Estimates for ideal, clean interfaces

Fm-3m Co2MnSi(110) on I4/mmm Bi2O2Se(112) by ML-estimated r2SCAN+rVV10 (remark: this method failed a lab check: work of separation) → ideal work of separation (W_sep) 1.38 J/m²
film of Fd-3m LaRu2 (111) on Fd-3m ScNi2 (111) by ML-estimated r2SCAN+rVV10 → ideal work of separation (W_sep) 3.43 J/m²
film of Pm-3m Ba3SnO (110) on C2/m Sr2Ru3O10 (10-1) by ML-estimated r2SCAN+rVV10 → ideal work of separation (W_sep) 2.14 J/m²
film of R32 Ni3Se2 (10-11) on Fm-3m TaC (100) by ML-estimated r2SCAN+rVV10 → ideal work of separation (W_sep) 1.32 J/m²
film of P6_3/mmc Ta2AlC (0001) on Pm-3m NiAl (111) by ML-estimated r2SCAN+rVV10 → ideal work of separation (W_sep) 4.73 J/m²
film of I4/mcm Mo5Si3 (100) on Fm-3m LaSe (100) by ML-estimated r2SCAN+rVV10 → ideal work of separation (W_sep) 2.32 J/m²
film of Ibam Ti6Ge5 (010) on P6_3/mmc Dy (10-10) by ML-estimated r2SCAN+rVV10 → ideal work of separation (W_sep) 2.64 J/m²
Zr (0001)/MoB2 (01−12) interface by ML-estimated r2SCAN+rVV10 (remark: this method has passed no lab check, and failed one on pairs that react) → separation work 4.75 J/m²
film of R-3m RbTmO2 (0001) on F-43m ZnTe (110) by ML-estimated r2SCAN+rVV10 → ideal work of separation (W_sep) 0.24 J/m²
film of Fd-3m HfW2 (111) on Fm-3m Al (100) by ML-estimated r2SCAN+rVV10 → ideal work of separation (W_sep) 4.81 J/m²
film of R-3m Bi4Se3 (0001) on P-3m1 ZrSe2 (0001) by ML-estimated r2SCAN+rVV10 (remark: this method failed a lab check: work of separation) → ideal work of separation (W_sep) 0.34 J/m²
film of P6_3/mmc Ti2InN (0001) on Pbcn Mo2C (101) by ML-estimated r2SCAN+rVV10 → ideal work of separation (W_sep) 4.86 J/m²
film of P6/mmm YCu5 (10-10) on P6_3/mmc MgMoN2 (0001) by ML-estimated r2SCAN+rVV10 (remark: this method failed a lab check: work of separation) → ideal work of separation (W_sep) 2.39 J/m²
film of Fd-3m SrPd2 (111) on Fd-3m Ti2C (111) by ML-estimated r2SCAN+rVV10 → ideal work of separation (W_sep) 2.8 J/m²
film of Im-3m Nb (110) on P6_3/mcm Ta5N6 (0001) by ML-estimated r2SCAN+rVV10 → ideal work of separation (W_sep) 2.45 J/m²
Pm-3m SrHg(111) on Cmcm MgTi2O5(001) by ML-estimated r2SCAN+rVV10 (remark: this method failed a lab check: work of separation) → ideal work of separation (W_sep) 1.31 J/m²